A fitted model's guesses for materials that may not exist (not calculations):

* interface between Hf$_5$Sn$_3$ and Ge(100): ML-r2SCAN with HSE06 band edges (remark: this method failed a lab check) φ$_{Bn}$ 0.55 eV
* Y5Si3 on 3C-SiC(001): ML-r2SCAN with HSE06 band edges (remark: this method failed a lab check) φ$_{Bn}$ 0.39 eV
* interface between YPt$_3$ and c-BN(110): ML-r2SCAN with HSE06 band edges (remark: this method failed a lab check) φ$_{Bn}$ 2.63 eV
* interface between HfGa$_2$ and AlN(000$\bar{1}$): ML-r2SCAN with HSE06 band edges (remark: this method failed a lab check) φ$_{Bn}$ 2.53 eV
* interface between PtCoO$_2$ and Si(100), with Al segregated at the interface: ML-r2SCAN with HSE06 band edges (remark: this method failed a lab check) φ$_{Bn}$ 0.42 eV
* interface between TiB and O-terminated diamond(100): ML-r2SCAN with HSE06 band edges (remark: this method failed a lab check) φ$_{Bn}$ 3.22 eV
* BeCu on Si(110): ML-r2SCAN with HSE06 band edges (remark: this method failed a lab check) φ$_{Bn}$ 0.50 eV
* interface between Ta$_3$B$_4$ and GaN(000$\bar{1}$): ML-r2SCAN with HSE06 band edges (remark: this method failed a lab check) φ$_{Bn}$ 0.55 eV
* interface between MgIn and InGaP$_2$(110): ML-r2SCAN with HSE06 band edges (remark: this method failed a lab check) φ$_{Bn}$ 0.84 eV
* interface between Ca$_3$Au and GaN(0001): ML-r2SCAN with HSE06 band edges (remark: this method failed a lab check) φ$_{Bn}$ 0.86 eV
* VNi2 on ZnO(0001): ML-r2SCAN with HSE06 band edges (remark: this method failed a lab check) φ$_{Bn}$ -0.75 eV
* interface between WC and GaN(000$\bar{1}$): ML-r2SCAN with HSE06 band edges (remark: this method failed a lab check) φ$_{Bn}$ 0.51 eV
* interface between VRh and 4H-SiC(000$\bar{1}$): ML-r2SCAN with HSE06 band edges (remark: this method failed a lab check) φ$_{Bn}$ 1.18 eV
* interface between IrSi and diamond(111): ML-r2SCAN with HSE06 band edges (remark: this method failed a lab check) φ$_{Bn}$ 4.64 eV
* interface between Zr$_5$Ge$_3$ and GaAs(110): ML-r2SCAN with HSE06 band edges (remark: this method failed a lab check) φ$_{Bn}$ 0.48 eV
* Be2Fe on 4H-SiC(000-1): ML-r2SCAN with HSE06 band edges (remark: this method failed a lab check) φ$_{Bn}$ 1.37 eV
* interface between Re$_2$P and 4H-SiC(0001): ML-r2SCAN with HSE06 band edges (remark: this method failed a lab check) φ$_{Bn}$ 1.29 eV
* interface between Ta$_2$Co and AlSb(110): ML-r2SCAN with HSE06 band edges (remark: this method failed a lab check) φ$_{Bn}$ 0.87 eV
* interface between RhSi and α-Ga$_2$O$_3$(0001): ML-r2SCAN with HSE06 band edges (remark: this method failed a lab check) φ$_{Bn}$ 0.80 eV
* ZrNi2Ga on AlN(10-10): ML-r2SCAN with HSE06 band edges (remark: this method failed a lab check) φ$_{Bn}$ 2.62 eV
* interface between Nb$_3$Pt and Ga$_2$AsSb(110): ML-r2SCAN with HSE06 band edges (remark: this method failed a lab check) φ$_{Bn}$ 0.11 eV
* interface between Rh$_3$Se$_8$ and Ga$_2$AsSb(001): ML-r2SCAN with HSE06 band edges (remark: this method failed a lab check) φ$_{Bn}$ 0.17 eV
* interface between NiGa and ZnO(000$\bar{1}$): ML-r2SCAN with HSE06 band edges (remark: this method failed a lab check) φ$_{Bn}$ -0.15 eV
* interface between Mg$_3$La and 3C-SiC(110): ML-r2SCAN with HSE06 band edges (remark: this method failed a lab check) φ$_{Bn}$ 0.57 eV
* interface between ZrNi$_2$Si$_2$ and α-Ga$_2$O$_3$(0001): ML-r2SCAN with HSE06 band edges (remark: this method failed a lab check) φ$_{Bn}$ 0.21 eV
* interface between PtGe$_2$ and Ge(100): ML-r2SCAN with HSE06 band edges (remark: this method failed a lab check) φ$_{Bn}$ 0.75 eV
* TiPt3 on InAlP2(001): ML-r2SCAN with HSE06 band edges (remark: this method failed a lab check) φ$_{Bn}$ 1.11 eV
* interface between Nb$_4$N$_5$ and 4H-SiC(0001): ML-r2SCAN with HSE06 band edges (remark: this method failed a lab check) φ$_{Bn}$ 1.29 eV
* interface between Hf$_2$Pd and InGaAs$_2$(001): ML-r2SCAN with HSE06 band edges (remark: this method failed a lab check) φ$_{Bn}$ -0.16 eV
* interface between PdSi and AlN(10$\bar{1}$0): ML-r2SCAN with HSE06 band edges (remark: this method failed a lab check) φ$_{Bn}$ 2.55 eV
* interface between ZrW$_2$ and CdSe(0001): ML-r2SCAN with HSE06 band edges (remark: this method failed a lab check) φ$_{Bn}$ -0.55 eV
* interface between Nb$_3$Au$_2$ and Ga$_2$AsP(001): ML-r2SCAN with HSE06 band edges (remark: this method failed a lab check) φ$_{Bn}$ 1.03 eV